Surrogate-model predictions

Q: What does ML-estimated r2SCAN+rVV10 give for a cubic Au(100)/hexagonal AuSn(10$\bar{1}$1) stack?
A: The work of separation is 1.95 J/m².

Q: What does ML-estimated r2SCAN+rVV10 give for Fm-3m Co(110) on Cmcm Y3Ge4(001)?
A: The work of separation is 2.89 J/m².